ML-r2SCAN+rVV10 predicts that KVP₂S₇ in C2, monoclinic (remark: without LO-TO splitting) has a highest phonon wavenumber at q = 0 (without LO–TO splitting) of 601 cm^-1. ML-r2SCAN+rVV10 predicts that amorphous germanium-silicon-selenium (26 at.% Ge, 47 at.% Si and 27 at.% Se) (remark: a learned potential made the glass) has a Young's modulus (Y) of 64 GPa. ML-r2SCAN meta-GGA predicts that ordered Ti₀.₅Zr₀.₅C in P6₃mc, hexagonal has a ΔH_f of -0.88 eV/atom. ML-r2SCAN+rVV10 predicts that tetragonal niobium tetratelluride (100)/cubic cobalt aluminide (110) (remark: this method failed a lab check) has a work of separation of 1.48 J/m^2. ML-r2SCAN meta-GGA gives the (100) NaCaB₅O₉ surface in P2₁/c, monoclinic a surface energy σ of 0.62 J/m^2. ML-HSE06 + SOC predicts that the In₀.₅Ga₀.₅As₀.₉₃₇₅Sb₀.₀₆₂₅/In₀.₃₇₅Ga₀.₆₂₅As₀.₉₃₇₅P₀.₀₆₂₅ interface (substrate: InP(001)) (remark: this method failed a lab check) has a conduction band offset ΔE_c (positive if lower in In₀.₅Ga₀.₅As₀.₉₃₇₅Sb₀.₀₆₂₅) of 0.04 eV. ML-r2SCAN+U+rVV10 predicts that CaMg(OH)₃ in P2₁2₁2₁, orthorhombic has an incompressibility of 70 GPa. ML-r2SCAN meta-GGA predicts that ordered La₂Ga₀.₅Al₀.₅ in C2/m, monoclinic has a plasma energy of 3.08 eV. ML-r2SCAN+rVV10 with HSE06 band edges predicts that P4/nmm BaHBr(001) on I-42d CdGeAs2(100) has a valence band offset ΔE_v (positive if lower in CdGeAs₂) of -1.61 eV. ML-r2SCAN meta-GGA predicts that a neutral P vacancy in ScHf₂P in Cmmm, orthorhombic (P-rich) has a formation energy E_f of 4.61 eV. ML-r2SCAN meta-GGA gives Sr₆LaAl₁₇Pt₉Rh₅ in Cmmm, orthorhombic an incompressibility of 103 GPa. ML-HSE06 hybrid DFT predicts that S-site Cl in Cu₂MoS₄ in P4̄2m, tetragonal (remark: further charges may be stable) has a trap level E_t − E_v (0/-1) of 2.00 eV. ML-r2SCAN+rVV10 with HSE06 band edges gives P21/c Sr2B2O5(001) on Fm-3m KBr(110) a valence band offset ΔE_v (positive if lower in KBr) of 0.12 eV. ML-r2SCAN with HSE06's shift gives a-Si₂₉.₆B₆.₉O₅₁.₄N₁₂.₁ (remark: a learned potential made the glass; this method failed a lab check) an estimated optical band gap (Tauc) of 5.84 eV. an ML model of a dielectric-dependent hybrid + SOC gives KTaO3/LaGa0.25Sc0.75O3 on SrTiO3(001) (remark: this method failed a lab check) a conduction band offset ΔE_c (positive if lower in KTaO₃) of 2.89 eV. ML-r2SCAN with HSE06 band edges predicts that Sc-site Zr in YSc₃Se₆ in P2₁/m, monoclinic (remark: further charges may be stable) has a trap level E_t − E_v (+1/0) of 1.13 eV. ML-r2SCAN meta-GGA predicts that Y₄Rh₃Si in Pmm2, orthorhombic has an incompressibility of 93 GPa. ML-r2SCAN+rVV10 gives a neutral Se vacancy in Rb₄Si₃Se₈ in Ccce, orthorhombic (Se-rich) a formation energy E_f of 2.07 eV. ML-r2SCAN meta-GGA gives La₅Si₃ on an AlGaN₂ (0001̄) substrate an interfacial energy of 0.39 J/m^2. ML-r2SCAN meta-GGA predicts that amorphous Fe74B12Zr14 (remark: a learned potential made the glass) has an E_form of 0.03 eV/atom. ML-r2SCAN meta-GGA gives Sr2Mg6Zn7SiAu5 in Cmmm a shear modulus of elasticity of 28.5 GPa. ML-r2SCAN+rVV10 predicts that single-layer zirconium nitride chloride in contact with hafnium (0001) has a work of separation without relaxation of 1.07 J/m^2. ML-r2SCAN meta-GGA predicts that CaPd₂Al₂₀ in Fd3̄m, cubic (remark: without LO-TO splitting) has a highest phonon wavenumber at q = 0 (without LO–TO splitting) of 391 cm^-1. ML-r2SCAN+rVV10 with HSE06 band edges predicts that the cubic cadmium sulfide (110)/rhombohedral KErTe₂ (101̄4) interface (remark: 4f levels left out) has a valence band offset ΔE_v (positive if lower in KErTe₂) of -1.26 eV. ML-DFT (PBEsol) gives Ac₃LaH₁₂ in Cmcm, orthorhombic an estimated VBM–CBM gap of 1.22 eV. ML-r2SCAN+rVV10 predicts that cubic ruthenium aluminide (110)/cubic YPd₃ (110), coincidence cell 3 (remark: this method failed a lab check) has a work of separation of 3.80 J/m^2. ML-HSE06 hybrid DFT predicts that the (100) Tl₂Na₂Hf₃Se₈ surface in C2/m, monoclinic (from the bulk band edges) has an IP of 4.38 eV. ML-r2SCAN+rVV10 gives Ba₅Be₅I₁₂Br₈ in P2₁, monoclinic an electron band mass of 1.40 m_0. ML-HSE06 hybrid DFT predicts that O vacancy in ZnSiO3 in R3c (remark: further charges may be stable) has a trap level E_t − E_v (0/-1) of 5.32 eV. ML-r2SCAN+rVV10 gives one molybdenum and one tungsten atom with their lattice sites swapped in ordered W₀.₂₅Mo₀.₇₅Se₂ in P6̄m2, hexagonal (charge: 0) a formation energy of a pair of neighbouring anti-site defects of -0.04 eV. ML-r2SCAN+rVV10 gives SrNb₂O₆ in Pbam, orthorhombic an incompressibility of 131 GPa. ML-r2SCAN meta-GGA predicts that Zn(BrO₃)₂ in Pa3̄, cubic has a r2SCAN high-frequency relative permittivity of 3.22.